Calculated results with some random noise added

| crystal | system | functional | remark | transition level ε(0/2+) measured down from the CBM [eV] |
|---|---|---|---|---|
| baddeleyite-type HfO2 | Si_Hf-F_i complex | approximate hybrid DFT (HSE06) | Si_Hf–F_i(+2) can rearrange into a lower defect; the host may rearrange around Si_Hf–F_i(0); Si_Hf–F_i can rearrange into a lower defect; the host may rearrange around Si_Hf–F_i(+2) | 5.71 |